Estimated by a model fitted to DFT

cubic TmMg(100)/cubic AuZn(111) / ML-r²SCAN+rVV10 / work of separation 3.41 J/m^2
P42/mnm TiO2(101) on P63mc BeO(0001)B / ML-r²SCAN+rVV10 / work of separation 1.42 J/m^2